# Neural-network predictions for known or invented materials

When monoclinic CaCrLi4O6 (#5) is calculated with ML-r2SCAN, the formation energy is -2.2 eV atom⁻¹.

When β-Ga2O3/β-Al1.25Ga0.75O3 on β-Al1.25In0.5Ga0.25O3(010) is calculated with an ML model of a dielectric-dependent hybrid + SOC (remark: this method failed a lab check), the Ev(β-Ga2O3) - Ev(β-Al1.25Ga0.75O3) is 0.1 eV.

When 1L-Bi2Se3/Au(100) is calculated with ML-r2SCAN+rVV10, the unrelaxed interfacial cleavage energy is 0.8 J/m².

When amorphous Hf55La45 oxynitride with 30% N is calculated with ML-r2SCAN+rVV10 (remark: a learned potential made the glass), the Young's modulus E is 107 GPa.

When amorphous SiO2-MgO-B2O3-Ga2O3 (molar ratio 71.7:19.6:4.3:4.3) is calculated with ML-r2SCAN with HSE06's shift (remark: a learned potential made the glass; this method failed a lab check), the estimated Tauc gap energy ET is 6.0 eV.

When amorphous SiO2/HfO2 with an oxide layer of 75% Yb and 25% Sr is calculated with ML-r2SCAN (remark: a learned potential made the glass; this method failed a lab check; the HfO2 is largely crystalline), the threshold voltage shift is -0.53 V.

When monoclinic S3Se4Ti27V3 (#12) is calculated with ML-r2SCAN, quasi-harmonic to first order, the αV/3 at 300 K (r2SCAN) is 9 10⁻⁶/K.

When LaScO3(010) (orthorhombic perovskite type) with a Pb(111) overlayer is calculated with ML-r2SCAN+rVV10 (remark: this method failed a lab check), the reversible work per unit area to separate the interface into two free surfaces is 1.0 J/m².